Surrogate-model predictions

monoclinic gallium oxide, Sn_Ga-Ga_i associate
functional: ML-HSE06
association energy (Fermi level at the host's own trapped hole's level, positive = bound): -1.18 eV

rutile titanium dioxide, Mn diffusing interstitially, charge state +2
functional: ML-predicted HSE06
migration barrier: 1.1 eV

4H-silicon carbide, Na_C-P_Si associate
functional: ML-HSE06
association energy (Na_C⁰ + P_Si⁺ -> (Na_C-P_Si)⁺, positive = bound): 1.43 eV

cubic diamond (carbon), N_C-Na_i associate
functional: estimated HSE06
association energy (neutral pair from neutral constituents, positive = bound): 3.41 eV

tetragonal zirconia, In diffusing interstitially, charge state +1
functional: ML-estimated r2SCAN
migration barrier: 1.57 eV

beta-Si3N4 [P63/m], As on N's site next to P on Si's site
functional: ML-predicted HSE06
association energy (EF at midgap, positive = bound): 0.67 eV

MgO [Fm-3m], Sn on Mg's site next to Ti on Mg's site
functional: estimated HSE06
remark: shallow levels aren't counted
(4+/3+) thermodynamic transition level above the valence band edge: 2.07 eV

CuAu-type In0.5Ga0.5As, Al_In-V_In associate, chemically ordered alloy
functional: estimated HSE06
association energy (neutral pair from neutral constituents, positive = bound): 0.05 eV